Cd3HgCl8 (R-3m)
functional: ML-r2SCAN+rVV10
cohesive energy with spin-orbit coupling: 2.50 eV/atom